Machine-learning estimates, not calculations

We ran surrogate r²SCAN+rVV10 on P63/mmc GaS(0001) on P63mc AlN(0001)B and found that its interfacial work of separation is 0.68 J/m².
We ran surrogate r²SCAN+rVV10 on a fcc Pt (110)/tetragonal WB (001) junction and found that its interfacial work of separation is 4.64 J/m².
When a fcc Cu (100)/cubic CdSe (110) junction is calculated with surrogate r²SCAN+rVV10 (remark: this method failed a lab check: work of separation), the interfacial work of separation is 1.35 J/m².
We ran surrogate r²SCAN+rVV10 on a fcc Pd (110)/trigonal AgScSe2 (0001) junction (remark: this method failed a lab check: work of separation) and found that its interfacial work of separation is 1.96 J/m².